Approximate values from a learned model for real and hypothetical materials:

Task: estimate the ML-DFT (r2SCAN) result for the Mg-Al compound Mg$_7$Al$_4$ [P$\bar{6}$m2, hexagonal].
Answer: total DOS at the Fermi energy 0.35 per eV per atom